Surrogate-model predictions

We ran ML-predicted HSE06 on a Nb–Be defect pair (Nb$_{\mathrm{Hf}}$–Be$_{\mathrm{i}}$) in monoclinic hafnium(IV) oxide (#14) (remark: shallow levels aren't counted) and found that its (−1/−2) level's depth below the conduction band minimum is 0.08 eV.

When an Al–As defect pair (Al$_{\mathrm{Ga}}$–As$_{\mathrm{Ga}}$) in zincblende gallium monoarsenide (#216) is calculated with ML-predicted HSE06, the binding energy of the complex for Fermi level at the valence band maximum (positive means attraction) is -0.01 eV.

We ran ML-estimated HSE06 on a Lu–H defect pair (Lu$_{\mathrm{Al}}$–H$_{\mathrm{i}}$) in alpha-aluminum(III) oxide (#167) (remark: shallow levels aren't counted) and found that its (+1/−1) level's depth below the conduction band minimum is 2.78 eV.

When a F–F defect pair (F$_{\mathrm{O}}$–F$_{\mathrm{i}}$) in β-gallium sesquioxide is calculated with surrogate HSE06 (remark: shallow levels aren't counted), the (+1/0) level relative to the valence band maximum is 0.51 eV.

We ran ML-predicted HSE06 on a Mg–Cu defect pair (Mg$_{\mathrm{Si}}$–Cu$_{\mathrm{i}}$) in 4H-carborundum and found that its binding energy of the complex for Mg$_{\mathrm{Si}}$[0] + Cu$_{\mathrm{i}}$[+1] ⇌ (Mg$_{\mathrm{Si}}$-Cu$_{\mathrm{i}}$)[+1] (positive means attraction) is 0.92 eV.

We ran surrogate HSE06 on a Sn–W defect pair (Sn$_{\mathrm{Zr}}$–W$_{\mathrm{Zr}}$) in m-zirconium(IV) oxide and found that its binding energy of the complex for neutral pair from neutral constituents (positive means attraction) is 0.09 eV.

When interstitial P (P$_{\mathrm{i}}$) diffusion in diindium trioxide (In$_{2}$O$_{3}$) (#206) (bixbyite, q = +3) is calculated with ML-estimated r2SCAN, the migration barrier is 1.61 eV.

When migration of the Bi$_{\mathrm{Cu}}$–Va$_{\mathrm{Cu}}$ pair in copper (Cu) (#225) (fcc) is calculated with ML-r2SCAN, the migration barrier is 0.92 eV.

We ran ML-HSE06 on Ag on Si's site next to Ge on Si's site in α-quartz SiO2 (P3221) (remark: shallow levels aren't counted) and found that its (−2/−3) level relative to the valence band maximum is 4.31 eV.

When an O–Se defect pair (O$_{\mathrm{N}}$–Se$_{\mathrm{N}}$) in wurtzite gallium mononitride is calculated with ML-HSE06, the binding energy of the complex for O$_{\mathrm{N}}$[+1] + Se$_{\mathrm{N}}$[+1] + 2 e⁻ ⇌ (O$_{\mathrm{N}}$-Se$_{\mathrm{N}}$)[0] (positive means attraction) is -0.29 eV.

When interstitial B (B$_{\mathrm{i}}$) diffusion in zinc monoxide (ZnO) (#186) (wurtzite, q = +1) is calculated with ML-r2SCAN, the migration barrier is 1.13 eV.

We ran ML-estimated HSE06 on a Zr–Cl defect pair (Zr$_{\mathrm{Al}}$–Cl$_{\mathrm{i}}$) in wurtzite aluminium nitride and found that its binding energy of the complex for Zr$_{\mathrm{Al}}$[+1] + Cl$_{\mathrm{i}}$[−1] ⇌ (Zr$_{\mathrm{Al}}$-Cl$_{\mathrm{i}}$)[0] (positive means attraction) is 1.39 eV.

We ran ML-HSE06 on a Cu substitutional on B complexed with a Cl interstitial in hexagonal BN (remark: shallow levels aren't counted) and found that its (0/−1) level relative to the valence band maximum is 1.83 eV.

When Cd migration by the vacancy mechanism in La2O3 (P-3m1) (hexagonal, on La's site, paired with a vacancy of La, charge -4) is calculated with estimated r2SCAN, the migration barrier is 1.48 eV.

When a Mn–Mn defect pair (Mn$_{\mathrm{i}}$–Mn$_{\mathrm{i}}$) in elemental silicon-I is calculated with ML-predicted HSE06, the binding energy of the complex for Fermi level at the valence band maximum (positive means attraction) is -0.04 eV.

When a Re–H defect pair (Re$_{\mathrm{Si}}$–H$_{\mathrm{i}}$) in β-trisilicon tetranitride is calculated with estimated HSE06 (remark: shallow levels aren't counted), the (−1/−2) level relative to the valence band maximum is 4.7 eV.

We ran surrogate HSE06 on interstitial C (C$_{\mathrm{i}}$) diffusion in germanium(IV) oxide (GeO$_{2}$) (#152) (α-quartz, q = +4) and found that its migration barrier is 1.4 eV.

We ran surrogate HSE06 on a Cd–vacancy defect pair (Cd$_{\mathrm{In}}$–Va$_{\mathrm{Ga}}$) in indium gallium zinc oxide (InGaZnO$_{4}$) (#10) (atomically ordered alloy) (remark: shallow levels aren't counted) and found that its (0/−1) level relative to the valence band maximum is 1.08 eV.